These calculated values have been blurred a little, so none is exact

## m-hafnium dioxide, W_Hf–C_O center
approximate DFT-HSE06 results
remark: C_O–W_Hf(+5) has rearranged away from the named sites; the host may rearrange around C_O–W_Hf(+4); C_O–W_Hf can rearrange into a lower defect
transition level above valence band (+5/+4): 1.57 eV

## HZO (Pc, #7), H_i–C_O center, an ordered alloy
approximate DFT-HSE06 results
transition level above valence band (+5/+3): 2.33 eV

## gallium(III) nitride, Ga_i–B_Ga center
approximate DFT-HSE06 results
transition level above valence band (+1/0): 3.31 eV

## alpha-aluminium oxide (R-3c, #167), Cu_i–N_O center
approximate DFT-HSE06 results
transition level above valence band (+3/+2): 0.34 eV

## β-gallia, Fe_Ga–C_O center
approximate DFT-HSE06 results
transition level above valence band (+1/0): 2.74 eV

## α-SnO (P4/nmm), In on Sn's site next to a vacancy of O
approximate DFT-HSE06 results
transition level above valence band (+1/-1): 0.41 eV

## cubic Sc2O3 (Ia-3), Si on Sc's site next to a vacancy of O
approximate DFT-HSE06 results
transition level above valence band (-1/-3): 4.71 eV

## α-quartz SiO2 (P3221), Sn on Si's site next to interstitial F
approximate DFT-HSE06 results
remark: Sn_Si–F_i(+1) can rearrange into a lower defect; Sn_Si–F_i can rearrange into a lower defect; the host may rearrange around Sn_Si–F_i(+1)
transition level above valence band (+1/0): 0.68 eV

## β-Si3N4 (P63/m), C on Si's site next to Ti on Si's site
approximate DFT-HSE06 results
remark: some electrons of C_Si–Ti_Si(-4) may be the host's own; C_Si–Ti_Si(-4) may not be converged
transition level above valence band (-3/-4): 5.96 eV

## monoclinic zirconium oxide (P2_1/c, #14), Sr_Zr–Sr_Zr center
approximate DFT-HSE06 results
remark: the host may rearrange around Sr_Zr–Sr_Zr(-2)
transition level above valence band (-2/-4): 1.93 eV

## IGZO (P2/m, #10), V_Ga–Sn_In center, an ordered alloy
approximate DFT-HSE06 results
remark: Sn_In–v_Ga(+2) can rearrange into a lower defect; the host may rearrange around Sn_In–v_Ga(+2); the host may rearrange around Sn_In–v_Ga(+1)
transition level above valence band (+2/+1): -0.04 eV

## cuprite (dicopper oxide), H_i–Cl_O center
approximate DFT-HSE06 results
transition level above valence band (+1/0): 0.69 eV

## zinc-blende InP (F-43m), C on P's site next to Mg on In's site
approximate DFT-HSE06 results
remark: the host may rearrange around C_P–Mg_In(+2)
transition level above valence band (+2/-1): 0.23 eV

## cubic yttrium(III) oxide, Si_Y–F_O center
approximate DFT-HSE06 results
transition level above valence band (+3/+2): 0.52 eV

## aluminum nitride, Ga_Al–C_N center
approximate DFT-HSE06 results
transition level above valence band (0/-1): 1.66 eV

## zinc-blende GaAs (F-43m), Sn on Ga's site next to interstitial H
approximate DFT-HSE06 results
transition level above valence band (+2/0): 0.43 eV